Neural-network predictions (not first-principles results)

| Compound | Space group | System | Method | Remark | Result |
|---|---|---|---|---|---|
| Cs4TiZn3F14 | #225 | - | ML-DFT-r2SCAN | - | enthalpy of formation -3.1 eV/atom |
| wurtzite-stannite copper cadmium germanium selenide | - | Cd on the Ge site | ML-r2SCAN with HSE06 band edges | further charges may be stable | (0/1−) acceptor level above the valence band 0.1 eV |
| Cu(C3H4S3N)2·2H2O | P-1 | - | ML-r2SCAN+rVV10 | - | bulk modulus K 14 GPa |
| In0.5625Ga0.4375P0.9375Sb0.0625/Si, coherently strained to (001)-oriented AlP0.5Sb0.5 | - | - | ML-HSE06+SOC | this method failed a lab check | CBO (Si − In0.5625Ga0.4375P0.9375Sb0.0625) -0.6 eV |
| Fm-3m K2S(110) on I4/mmm SrGa4(101) | - | - | ML-r2SCAN+rVV10 | this method failed a lab check | work of separation (WoS) 0.9 J/m2 |
| Nb6InSi | #200 | - | ML-DFT-r2SCAN | - | predicted E_gap 0.0 eV |
| ZrSc4 | I41/a | - | ML-DFT-HSE06 | - | predicted E_gap 0.0 eV |
| tin (Sn) | #227 | isolated Pt impurity | ML-DFT-r2SCAN | - | solution energy referenced to the solute's elemental chemical potential 0.1 eV |